Estimates, from a fitted model

# ML-estimated volume per atom [Å³]; ML-estimated Debye characteristic temperature [kelvins]; ML-estimated modulus of compression [gigapascals]; ML-estimated thermal conductivity κ [W m⁻¹ K⁻¹]
HgSb$_8$H$_{16}$C$_4$S$_{14}$O$_2$ is 17.77, 180, 13.8, 0.9
SnS$_2$O$_6$Cl$_2$ is 17.90, 210, 14.9, 2.0
Pb$_2$MnTiS$_6$ is 21.9, 230, 48.1, 0.77
Fe$_{0.6}$Cu$_{0.4}$Sc$_2$S$_4$ (F-43m, #216) is 20.0, 370, 84, 2.3
K$_2$AsCl$_3$F$_2$ (P2$_1$2$_1$2$_1$, #19) is 24.3, 200, 13.8, 0.79
SrLa$_2$CuO$_5$ (Pnma, #62) is 14.43, 380, 114, 2.3
Sr$_{0.1}$Yb$_{0.1}$Er$_{0.015}$F$_{2.9}$ is 16.15, 170, 9.7, 1.4
NaV$_5$Se$_8$ (C2/m, #12) is 19.64, 260, 69, 1.9
SbBr$_5$ is 36.6, 110, 7.8, 0.79
BC$_2$H$_2$ is 9.64, 400, 11.1, 10
Nd$_7$Rh$_{11}$O$_{27}$ is 12.12, 430, 183, 5.4
La$_2$BaMgO$_5$ (Immm, #71) is 15.30, 390, 110, 1.9
Rb3FePHClO5 (Pnma) is 17.51, 270, 34.6, 1.1
Pr$_3$HfP is 27.8, 200, 60, 6.5
LiH$_2$SBr (Cmcm, #63) is 17.23, 230, 15.6, 1.3
Mg6P13Mo2O12 is 15.01, 470, 76, 4.5